Calculated results with some random noise added

Formula  Case  Method  Remark  Result
zinc-blende GaP  Cd_Ga-V_P complex  approximate HSE06  v_P can rearrange into a lower defect  pair binding energy for a Fermi level at the valence band's top 1.67 eV
4H-SiC  interstitial H next to interstitial H  approximate HSE06  -  transition level above valence band (+2/0) 1.07 eV
α-quartz SiO2  nearest-neighbor pair of a V_Si vacancy and substitutional Zr on the Si sublattice  approximate HSE06  Zr_Si–v_Si can rearrange into a lower defect  pair binding energy (Zr_Si(0) + v_Si(0) → Zr_Si–v_Si(0)) 2.93 eV
sapphire (Al2O3)  Al vacancy beside N at an O site  approximate HSE06  N_O–v_Al can rearrange into a lower defect  transition level below conduction band (-1/-3) 5.23 eV